{"formula": "W2TaFeC4", "sg": "R-3m", "xc": "ML-r2SCAN meta-GGA", "B_0 [GPa]": 329}